Learned estimates of DFT results for real and hypothetical materials (not calculations).

ML-HSE06 run on NiZnS2 (P63/mmc), (11-20) surface, from the bulk band edges finished: ionization energy = 6.24 eV
ML-HSE06 run on Ca3Lu2O6 (C2/m, No. 12), (10-1) surface, from the bulk band edges finished: ionization energy = 5.43 eV